A (10-1) slab of Tl<sub>3</sub>ZnCd<sub>2</sub>Fe<sub>6</sub>Se<sub>9</sub> in P2<sub>1</sub>/c (from the bulk band edges) was studied in ML-r2SCAN+rVV10, where its IP equals 4.67 eV. A (11-20) slab of BaCN<sub>2</sub> in R-3m (from the bulk band edges) was studied in ML-DFT (r2SCAN), where its IP equals 4.08 eV. The (101) surface of Y2Te3 in Pnma (from the bulk band edges) was studied in ML-DFT (r2SCAN), where its IP equals 5.33 eV. Within ML-r2SCAN+rVV10, the (111) surface of Nb(Se2)(P2Se6) in Cmce (from the bulk band edges) is found to have an IP of 5.41 eV. A (10-17) slab of LiHoSe<sub>2</sub> in R-3m (from the bulk band edges) was studied in ML-DFT (r2SCAN) (remark: 4f levels left out), where its IP equals 5.26 eV. Within ML-DFT (r2SCAN), a (100) slab of Ag<sub>3</sub>TaSe<sub>4</sub> in P-43m (from the bulk band edges) is found to have an IP of 4.54 eV. Within ML-hybrid DFT (HSE06), the (210) surface of MgBe3Se4 in P-43m (from the bulk band edges) is found to have an IP of 6.49 eV. Within ML-r2SCAN+rVV10, a (021) slab of K<sub>3</sub>ScSb<sub>2</sub> in Ibam (from the bulk band edges) is found to have an IP of 2.83 eV. The (010) face of monoclinic C2H4AgN5O5 in Cc, No. 9 (from the bulk band edges) was studied in ML-r2SCAN+rVV10, where its IP equals 6.27 eV. A (101) slab of ZnFe<sub>2</sub>(SeO<sub>3</sub>)<sub>4</sub> in Pc (from the bulk band edges) was studied in ML-r2SCAN+U, where its IP equals 7.17 eV. Within ML-DFT (r2SCAN), a (110) slab of HfO<sub>2</sub> in C2/m (from the bulk band edges) is found to have an IP of 7.36 eV. Within ML-DFT (r2SCAN), the (101) surface of Ti3Ni4Sb4 in I-42m (from the bulk band edges) is found to have an IP of 4.64 eV. A (110) slab of Ba<sub>6</sub>Sc<sub>4</sub>VNO<sub>13</sub> in C2/c (from the bulk band edges) was studied in ML-hybrid DFT (HSE06), where its IP equals 3.74 eV. Within ML-hybrid DFT (HSE06), a (01-11) slab of TmCuTe<sub>2</sub> in P3m1 (from the bulk band edges) (remark: 4f levels left out) is found to have an IP of 4.90 eV. Within ML-DFT (r2SCAN), a (110) slab of Ca<sub>3</sub>Ga<sub>2</sub>P<sub>4</sub> in C2/c (from the bulk band edges) is found to have an IP of 3.73 eV. A (110) slab of HfP<sub>2</sub>O<sub>6</sub> in Pa-3 (from the bulk band edges) was studied in ML-hybrid DFT (HSE06), where its IP equals 9.10 eV.